Estimates for ideal, clean interfaces

## film of Fd3̄m YIr₂(111) on Pm3̄m ZrIr₃(111)
ML-estimated r2SCAN+rVV10 results
interfacial work of separation: 4.68 J/m²

## film of P6₃/mcm Hf₅Si₃(0001) on P3̄m1 CaMg₂Sb₂(0001)
ML-estimated r2SCAN+rVV10 results
remark: this method failed a lab check: work of separation
interfacial work of separation: 2.47 J/m²

## film of Pm3̄n Nb₃Sn(111) on P3̄m1 SrMg₂As₂(0001)
ML-estimated r2SCAN+rVV10 results
remark: this method failed a lab check: work of separation
interfacial work of separation: 2.18 J/m²

## film of Pm3̄m AuZn(100) on Fm3̄m ScSb(100)
ML-estimated r2SCAN+rVV10 results
interfacial work of separation: 1.46 J/m²

## film of Ccce AuSn₄(010) on C2/c BiO₂(111̄)
ML-estimated r2SCAN+rVV10 results
remark: this method failed a lab check: work of separation
interfacial work of separation: 1.43 J/m²

## Pm-3m ZrRu(111) on I-42d CuGaSe2(110)
ML-estimated r2SCAN+rVV10 results
remark: this method failed a lab check: work of separation
interfacial work of separation: 2.63 J/m²

## film of Fm3̄m Al(110) on P6̄m2 ZrTe(101̄1)
ML-estimated r2SCAN+rVV10 results
interfacial work of separation: 1.83 J/m²

## film of Cmcm CaTi₂O₄(001) on P4₂/mnm CrO₂(110)
ML-estimated r2SCAN+rVV10 results
interfacial work of separation: 2.63 J/m²

## P212121 BaGeO3(001) on Cmc21 Al4CO4(010)
ML-estimated r2SCAN+rVV10 results
interfacial work of separation: 0.97 J/m²

## film of P4/nmm LaOCl(001) on C2/m SrBi₂O₄(100)
ML-estimated r2SCAN+rVV10 results
interfacial work of separation: 0.23 J/m²

## P42/mnm Ti2N(110) on Fm-3m NdSb(100)
ML-estimated r2SCAN+rVV10 results
interfacial work of separation: 2.11 J/m²

## film of Fm3̄m HfC(100) on P4₂/mnm IrO₂(110)
ML-estimated r2SCAN+rVV10 results
interfacial work of separation: 2.61 J/m²